Surrogate-model predictions

When Pm-3m HoTl(111) on P63/mmc Co(10-11) is calculated with ML-predicted r2SCAN+rVV10, the work of separation W_sep is 2.97 J/m². When the tungsten carbide-structured TaN(101̄0)/Sr(001) interface is calculated with ML-predicted r2SCAN+rVV10 (remark: this method has passed no lab check, and failed one on pairs that react), the work of separation W_sep is 1.89 J/m². We ran ML-predicted r2SCAN+rVV10 on a V₃Ge(110)/VB₂(101̄2) stack and found that its work of separation W_sep is 5.53 J/m². When a LaYO₃(001)/CdSnAs₂(110) stack is calculated with ML-predicted r2SCAN+rVV10, the work of separation W_sep is 1.27 J/m². When the NiGe(011)/Ce(001) interface is calculated with ML-predicted r2SCAN+rVV10 (remark: this method has passed no lab check, and failed one on pairs that react), the work of separation W_sep is 3.15 J/m². When Pd(001) on LaPO4(010) (monazite structure) is calculated with ML-predicted r2SCAN+rVV10 (remark: this method failed a lab check: a work of adhesion's change between two substrates), the work of separation W_sep is 0.78 J/m². We ran ML-predicted r2SCAN+rVV10 on a V(110)/KTbS₂(101̄4) stack (remark: this method failed a lab check: work of separation) and found that its work of separation W_sep is 2.07 J/m². We ran ML-predicted r2SCAN+rVV10 on a cubic C(111)/ZnGeO₃(0001) stack and found that its work of separation W_sep is 0.7 J/m². We ran ML-predicted r2SCAN+rVV10 on a Mo₅Si₃(100)/cubic GeTe(100) stack (remark: this method failed a lab check: work of separation) and found that its work of separation W_sep is 2.71 J/m². We ran ML-predicted r2SCAN+rVV10 on an Au(100)/ThNi₂(0001) stack and found that its work of separation W_sep is 3.24 J/m². We ran ML-predicted r2SCAN+rVV10 on a Ti₆Ge₅(110)/VRh₃(110) stack and found that its work of separation W_sep is 4.34 J/m². We ran ML-predicted r2SCAN+rVV10 on an InPO₄(011)/CuCl(100) stack and found that its work of separation W_sep is 0.94 J/m². We ran ML-predicted r2SCAN+rVV10 on an Au(111)/SrSn(001) stack and found that its work of separation W_sep is 1.81 J/m². We ran ML-predicted r2SCAN+rVV10 on the NiGe(111)/Ce(111) interface (remark: this method has passed no lab check, and failed one on pairs that react) and found that its work of separation W_sep is 2.87 J/m². When Zr(0001) on PbWO4(001) (scheelite structure) is calculated with ML-predicted r2SCAN+rVV10 (remark: this method failed a lab check: a work of adhesion's change between two substrates), the work of separation W_sep is 2.49 J/m². We ran ML-predicted r2SCAN+rVV10 on a LiI(100)/PdSe₂(001) stack and found that its work of separation W_sep is 0.36 J/m². We ran ML-predicted r2SCAN+rVV10 on Pnnm FeSe2(101) on F-43m ZnS(100) and found that its work of separation W_sep is 0.44 J/m². We ran ML-predicted r2SCAN+rVV10 on a ScF₃(110)/tetragonal BaTiO₃(210) stack and found that its work of separation W_sep is 1.32 J/m². When a TiAl₃(101)/FeAl₆(111) stack is calculated with ML-predicted r2SCAN+rVV10, the work of separation W_sep is 2.93 J/m². We ran ML-predicted r2SCAN+rVV10 on a HfSi(210)/YCu₅(101̄0) stack and found that its work of separation W_sep is 2.69 J/m². When RuAl(110) on Li3PO4(110) (lithiophosphate structure) is calculated with ML-predicted r2SCAN+rVV10 (remark: this method failed a lab check: a work of adhesion's change between two substrates), the work of separation W_sep is 0.53 J/m². We ran ML-predicted r2SCAN+rVV10 on the diamond-structured C(111)/Ga(010) interface (remark: this method failed its lab check) and found that its work of separation W_sep is 1.09 J/m². When a TiSe(101̄0)/NiF₂(100) stack is calculated with ML-predicted r2SCAN+rVV10 (remark: this method failed a lab check: work of separation), the work of separation W_sep is 0.44 J/m². When a Pt₂Ge₃(001)/SrZn₂P₂(0001) stack is calculated with ML-predicted r2SCAN+rVV10 (remark: this method failed a lab check: work of separation), the work of separation W_sep is 1.13 J/m².